Approximate values: calculated results with some random noise added.

Turning to Zr_i migration in Ga2O3 (C2/m, No. 12, β-phase, q = +4) (remark: In r2SCAN a form with the displaced host atom further from the guest, or the host further rearranged, lies up to 0.2 eV below the lowest compact form), the approximate r²SCAN upper-bound migration barrier for 2D percolation within the (1 0 0) plane amounts to about 1.54 eV.
Within approximate r²SCAN, the upper-bound migration barrier for 3D percolation for diffusion of the In_Ga-V_Ga complex in GaN (P63mc, No. 186, wurtzite, q = -3) comes to about 2.73 eV.
Evaluating the upper-bound migration barrier for 3D percolation for diffusion of the Ag_Co-V_Co complex in Co (P63/mmc, No. 194, hcp) with approximate r²SCAN gives 1.19 eV.
In the case of Pd migration by the interstitial mechanism in ZnO (P63mc, wurtzite, charge +1, unpaired electrons: 1), the upper-bound migration barrier for 3D percolation from approximate r²SCAN is 0.57 eV.
The approximate r²SCAN prediction for the upper-bound migration barrier for 3D percolation of P_i migration in GaN (P63mc, No. 186, wurtzite, q = -1) (remark: In r2SCAN a form with the displaced host atom further from the guest, or the host further rearranged, lies up to 0.5 eV below the lowest compact form) is about 1.77 eV.
Result for diffusion of the S_O-V_O complex in BeO (P63mc, No. 186, wurtzite, q = 0) (remark: At the highest saddle the closed shell isn't the lowest electronic state), approximate r²SCAN level, upper-bound migration barrier for 3D percolation: 5.48 eV.
If approximate r²SCAN is used for diffusion of the Nb_Ni-V_Ni complex in NiSi (Pnma, No. 62, orthorhombic), the resulting upper-bound migration barrier for 3D percolation is 2.73 eV.
Turning to Cr migration by the interstitial mechanism in SnO (P4/nmm, tetragonal, charge 0, unpaired electrons: 2) (remark: At the lowest form or the saddle a carrier is only weakly bound, and spreads over much of the supercell; If the spin changes on the way, to 4 unpaired electrons, the barrier in r2SCAN in the smaller cell could be as low as 1.52 eV), the approximate r²SCAN upper-bound migration barrier for 3D percolation amounts to 3.0 eV.
With approximate r²SCAN, the upper-bound migration barrier for 3D percolation for Cl migration by the vacancy mechanism in SnO2 (P42/mnm, rutile, on O's site, paired with a vacancy of O, charge +1) (remark: The lowest form has the vacancy as far from the guest as the definition allows, so they may repel, and be kept together only by the definition) is 3.50 eV.
For diffusion of the Au_Ta-V_Ta complex in TaN (P-6m2, No. 187, WC-type), we find the approximate r²SCAN upper-bound migration barrier for 3D percolation to be about 4.11 eV.
At the approximate r²SCAN level, the upper-bound migration barrier for 3D percolation for Sb migration by the interstitial mechanism in GaN (P63mc, wurtzite, charge +3) (remark: In r2SCAN another form that isn't compact lies up to 0.1 eV below the one that the barrier counts from) is 2.58 eV.
The value we adopt for the approximate r²SCAN upper-bound migration barrier for 3D percolation of Mo_i migration in LiTaO3 (R3c, No. 161, rhombohedral, q = +6) (remark: In r2SCAN the search met a form with two or more host atoms on other elements' sites, 2.7 eV under the path's top; The lowest form's or the saddle's largest moves, in the smaller cell and then in HSE06, add up to over 0.8 Å, so HSE06's value is less sure) is about 5.16 eV.
The approximate r²SCAN prediction for the upper-bound migration barrier for 3D percolation of diffusion of the W_Ge-V_Ge complex in GeO2 (P42/mnm, No. 136, rutile, q = -2) is about 5.39 eV.
For diffusion of the O_N-V_N complex in Si3N4 (P63/m, No. 176, β-phase, q = +2) (remark: At the highest saddle the closed shell isn't the lowest electronic state), the approximate r²SCAN upper-bound migration barrier for 3D percolation is 5.6 eV.
